ML-r2SCAN and r2SCAN+rVV10 predicts that WCr2Se4S2 (P3m1) has a static dielectric constant of 13.1.
ML-r²SCAN gives Sr5Sb2OS (P4/mmm) a static dielectric constant of 21.4.
ML-r2SCAN+U and HSE06 gives Ba4Co2BiAsO10 (P-1) a static dielectric constant of 21.1.
ML-r²SCAN predicts that CaBiF5 (Cc) has a static dielectric constant of 12.9.
ML-r2SCAN, with HSE06's ε∞ predicts that Fr4RhO4 (C2/m) has a static dielectric constant of 11.6.
ML-r2SCAN and r2SCAN+rVV10 predicts that ZnIn4As4S (R3m) has a static dielectric constant of 15.2.
ML-r2SCAN+U and HSE06 gives Rb5InAg2O6 (I-42d) a static dielectric constant of 8.5.
ML-HSEsol predicts that Rb2AuLaS4 (P1) has a static dielectric constant of 10.2.
ML-r²SCAN predicts that Li2Cu2ZrS4 (C2/m) has a static dielectric constant of 25.9.
ML-r²SCAN gives Zr2Cu6Si4Sn3N16 (Imm2) a static dielectric constant of 17.8.
ML-r2SCAN+U, with HSE06's ε∞ gives Fe2W3O12 (Pbcn) a static dielectric constant of 8.6.
ML-r²SCAN predicts that MgAl2SnN4 (I-42m) has a static dielectric constant of 8.8.